Estimated by a model fitted to DFT

YB12(100) [Fm-3m] grown on ZrMo2(100) [Fd-3m] / ML-r²SCAN+rVV10 / work of separation: 5.73 J/m^2
Im-3m K(110) on P6/mmm HfB2(0001) / ML-r²SCAN+rVV10 / work of separation: 1.49 J/m^2
Ti3B4(001) [Immm] grown on Hf3Ge2(111) [P4/mbm] / ML-r²SCAN+rVV10 / work of separation: 3.36 J/m^2
BiVO4(001) [Pbcn] grown on CaPtF6(01-12) [R-3] / ML-r²SCAN+rVV10 / work of separation: 0.73 J/m^2